Predictions of a model fitted to DFT for known or invented materials (not simulated directly).

Formula & Symmetry & Case & Theory & Remark & Result \\
\hline
amorphous S₁₄Ge₁₄As₅₉Te₁₃ & - & - & ML-r2SCAN+rVV10 & a learned potential made the glass & E-modulus 27.5 GPa \\
Al₃Zr/a-ZrO₂ & - & - & ML-r2SCAN & a learned potential made the glass; this method failed a lab check & effective workfunction Φ_eff 3.69 eV \\
amorphous Al₀.₄₅Si₀.₂₈Sr₀.₂₇O₁.₁₉N₀.₂₁ & - & - & ML-r2SCAN & a learned potential made the glass & estimated bandgap energy with band tails included 3.34 eV \\
Pd₆Os₂GaIn₃Ti₄ & Fm3̄m & (111) surface & ML-PBEsol & - & E_vac − EF 4.57 eV \\
C12H14Cl2O5S & Cm & - & ML-r2SCAN & - & orientation-averaged linear expansion coefficient α(300 K) 23.5 ppm/K \\
KCoSe₂O₈ & C2/m & - & ML-r2SCAN+U and HSE06 & - & optical permittivity ε_opt 3.19 \\
interface between Ta(110) and PtCoO₂(011̄2) & - & - & ML-r2SCAN+rVV10 & this method failed a lab check & interfacial work of separation 4.19 J/m^2 \\
rhombohedral Zr₃O(0001)/rhombohedral RbLaS₂(101̄4) stack & - & - & ML-r2SCAN+rVV10 with HSE06 band edges & this method failed a lab check & n-type Schottky barrier 0.26 eV \\
Ag₄Ni₃Co₃AlTi₄ & Pmm2 & - & ML-r2SCAN & - & modulus of elasticity in shear 54 GPa \\
PdNiCu₆Sc₈ & I4̄ & - & ML-r2SCAN & - & B0 99 GPa \\
Fm-3m Au(110) on F-43m VFeSb(110) & - & - & ML-r2SCAN+rVV10 & this method failed a lab check & interfacial work of separation 2.65 J/m^2 \\
amorphous Ta₂₄As₅Te₇₁ & - & - & ML-r2SCAN+rVV10 & a learned potential made the glass & energy of formation ΔEf -0.20 eV per atom \\
Al3Si2As3 & Pmn21 & - & ML-r2SCAN & - & isotopically pure average lattice thermal conductivity at 300 K (r2SCAN, BTE) 48 W/(m·K) \\
InAlP (87.5% In)/Zn₀.₇₅Cd₀.₂₅S₀.₈₁₂₅Te₀.₁₈₇₅ interface, pseudomorphic on InP(001) & - & - & ML-HSE06 + SOC & this method failed a lab check & barrier height for holes going from In₀.₈₇₅Al₀.₁₂₅P to Zn₀.₇₅Cd₀.₂₅S₀.₈₁₂₅Te₀.₁₈₇₅ 0.14 eV \\
IrAs2 & P21/c & interstitial H & an ML model of the study of a defect (r2SCAN, against HSE06's band edges) & further charges may be stable & defect formation enthalpy at mid-gap EF under the growth conditions most favourable to the defect 1.66 eV \\
amorphous Cu91Co9 oxide & - & - & ML-r2SCAN+rVV10 & a learned potential made the glass & E-modulus 74 GPa \\
Fm-3m Ir(111) on Fm-3m VH2(111) & - & - & ML-r2SCAN+rVV10 & this method failed a lab check & interfacial work of separation 3.70 J/m^2 \\
MoSSe monolayer (Se side down)/MoSi₂(110) interface & - & - & ML-r2SCAN+rVV10 & - & unrelaxed work of separation W_sep 0.77 J/m^2 \\
Sr2ZnSeO6 & R-3 & - & ML-r2SCAN & - & hole effective mass 1.65 m₀ \\
Pd₅HfGe & P4/mmm & - & ML-r2SCAN & - & formation enthalpy -0.72 eV per atom \\
β-Al₀.₂₅In₀.₅Ga₁.₂₅O₃/β-(In₀.₁₂₅Ga₀.₈₇₅)₂O₃ interface, pseudomorphic on β-Al₀.₅Ga₁.₅O₃(001) & - & - & an ML model of a dielectric-dependent hybrid + SOC & this method failed a lab check & barrier height for holes going from β-Al₀.₂₅In₀.₅Ga₁.₂₅O₃ to β-In₀.₂₅Ga₁.₇₅O₃ 0.20 eV \\
CuRhHf₂ & P4/mmm & (110) surface & ML-r2SCAN & - & γ_surf 1.78 J/m^2 \\
MgCu₂GeTe₄ & I4̄2m & B on the Ge site & ML-HSE06 & further charges may be stable & trap level Et − Ev (0/1-) 0.05 eV \\
LaNaFr₂Cl₆ & Fm3̄m & - & ML-r2SCAN+rVV10 & - & hole effective mass 2.76 m₀ \\
GaP/Al0.375Ga0.625P on ZnSe(001) & - & - & ML-HSE06 + SOC & this method failed a lab check & barrier height for electrons going from GaP to Al₀.₃₇₅Ga₀.₆₂₅P -0.09 eV \\
GaSiCN & Pmm2 & (111) surface, from the bulk band edges & ML-r2SCAN & - & ionization potential (IP) 5.40 eV \\
amorphous Hf₀.₉Al₀.₁O₁.₂₅₄N₀.₄₆₄ & - & - & ML-r2SCAN+rVV10 & a learned potential made the glass & mass density (ρ) 9.41 g/cm3 \\
CsNbYAsO6 & R3 & (11-20) surface & ML-r2SCAN & - & ionization potential (IP) 5.57 eV \\
fcc Pt(111)/orthorhombic Rh₂O₃(100) stack & - & - & ML-r2SCAN+rVV10 with HSE06 band edges & this method failed a lab check & n-type Schottky barrier 1.21 eV \\
C₁₈H₂₆CuN₄O₈S₂ & P1̄ & V_O migration, ion charge: -2, path: the easiest & ML-HSE06 on a learned potential's paths & - & migration barrier Em 1.04 eV \\
Os(0001) on Li2O(111) (antifluorite structure) & - & - & ML-r2SCAN+rVV10 & this method failed a lab check & interfacial work of separation 0.68 J/m^2 \\
P in Cu at 500 K & - & - & ML-r2SCAN & - & free energy of grain boundary segregation -0.88 eV \\